Task: estimate the ML-HSE06 + SOC result for Al0.4375In0.5625Sb/Si on Si(001) (remark: this method failed a lab check).
Answer: ΔE_v (Al₀.₄₃₇₅In₀.₅₆₂₅Sb relative to Si) 1.45 eV

Q: What does ML-HSE06 + SOC give for the junction between In₀.₅₆₂₅Al₀.₁₈₇₅Ga₀.₂₅As and In₀.₁₈₇₅Al₀.₆₂₅Ga₀.₁₈₇₅As₀.₃₇₅Sb₀.₆₂₅ on In₀.₂₅Al₀.₇₅Sb(001) (remark: this method failed a lab check)?
A: The ΔE_v (In₀.₅₆₂₅Al₀.₁₈₇₅Ga₀.₂₅As relative to In₀.₁₈₇₅Al₀.₆₂₅Ga₀.₁₈₇₅As₀.₃₇₅Sb₀.₆₂₅) is -0.09 eV.